A fitted model's guesses:

formula, symmetry, system, functional, E_surf [J m-2]
Y₈NiZn₂, C2/m, (131)-oriented surface, ML-r2SCAN, 1.1
CsHgI₂F, P2₁/m, (001)-oriented surface, ML-r2SCAN, 0.1